At the ML-r2SCAN+U level, CoMnO3 in R-3 shows a Debye temp. (from avg. phonon frequency) of 760 K.

According to ML-r²SCAN, Rb2ZnCu4GeTe9Se in P-1 has a volumetric mass density of 5.33 g cm⁻³.

At the ML-r²SCAN level, La6SbAs3P2 in P3m1 shows a predicted Eg (with SOC) of 0.00 eV.

According to ML-r²SCAN, CeCu2As in Cmcm has a density of states at the Fermi level of 0.420 per eV per atom.